Output of a DFT surrogate for materials that may not exist (not calculations)

## AgMg2AlS4 (silver magnesium aluminum sulfide) (I-42m), (102) slab
an ML model of the study of adsorption in HSE06+D4 (starting from r²SCAN's structures) results
adsorption energy of H by HSE06+D4: 1.0 eV